Estimated by a model fitted to DFT

[ML-predicted HSE06] β-Ga2O3 in C2/m, nearest-neighbour pair of the Nb_Ga substitutional defect and the Ge_Ga substitutional defect: binding energy (positive if they attract) (Fermi level at the conduction band's bottom) = 0.03 eV
[surrogate HSE] diamond cubic silicon in Fd3̄m, #227, pair made of potassium at a substitutional site and an interstitial vanadium atom: binding energy of the complex for K(Si)• + vanadiumᵢ• -> (K(Si)–vanadiumᵢ)•• (positive = bound) = 1.26 eV
[ML-estimated HSE] zinc-blende indium phosphide, P antisite on the In site neighboring interstitial vanadium: binding energy (positive if they attract) (between neutral defects) = 1.54 eV
[estimated HSE06] cubic Y2O3, nearest-neighbor pair of a tantalum atom occupying an yttrium site and a barium atom occupying an yttrium site: stabilization energy of the pair in Ba_Y(-1) + Ta_Y(+2) → Ba_Y–Ta_Y(+1) = 0.77 eV
[ML-estimated HSE06] rutile GeO2, Sn on the Ge sublattice in the first coordination shell of one Ca atom in place of a host Ge atom: binding energy of the complex formed via Ca_Ge(+2) + Sn_Ge(0) → Ca_Ge–Sn_Ge(+2) = 0.06 eV
[ML-predicted HSE06] fluorite CaF2, As_Ca substitutional defect as a nearest neighbour of substitutional Sr on the Ca site: pair binding energy (As_Ca(+3) + Sr_Ca(0) → As_Ca–Sr_Ca(+3)) = 0.32 eV
[ML-estimated HSE06] zinc-blende BAs, nearest-neighbour configuration of a single Cu interstitial and interstitial K: binding energy of the pair in charge state +2 = -0.19 eV
[ML-estimated HSE06] β-Si3N4, nearest-neighbour configuration of a single Cr interstitial and the Zn-on-Si substitution: binding energy (positive if they attract) (Zn_Si(-2) + Cr_i(+1) → Zn_Si–Cr_i(-1)) = 1.92 eV
[estimated HSE06] InGaZnO4 in P2/m, Ca on the Ga site beside B at an In site, an ordered alloy: stabilization energy of the pair in B_In(+1) + Ca_Ga(+1) → B_In–Ca_Ga(+2) = 0.83 eV
[surrogate HSE06] rutile SnO2 in P42/mnm, V_O defect and the Be-on-Sn substitution on neighbouring sites: binding energy of the +2 complex = 1.59 eV
[ML-estimated HSE06] Si2N2O in Cmc21, As on Si's site next to interstitial Cu: binding energy for all-neutral constituents = 3.52 eV
[ML-predicted HSE06] monoclinic HfO2, S at an O site paired with a Fe interstitial: neutral complex dissociation energy = 0.46 eV
[ML-estimated HSE06] CuAu-I ordered InGaAs2 in P-4m2, lithium interstitial beside a C_As substitution, an ordered alloy: binding energy evaluated at the valence band's top = 0.33 eV
[ML-estimated HSE06] zinc-blende GaAs, Cl on the As sublattice paired with a single F interstitial at nearest-neighbour distance: binding energy (attraction positive) for Cl_As(+2) + F_i(-1) → Cl_As–F_i(+1) = 1.15 eV
[estimated HSE06] HfSiO4 in I41/amd, Sn on the Si sublattice adjacent to an extra N atom between lattice sites: energy lowering upon pairing, Sn_Si(-1) + N_i(-2) → Sn_Si–N_i(-3) = 0.03 eV
[ML-predicted HSE06] zinc-blende ZnTe, Fe atom occupying a Zn site paired with Fe in place of one Zn atom: binding energy (positive if they attract) (between neutral defects) = 0.14 eV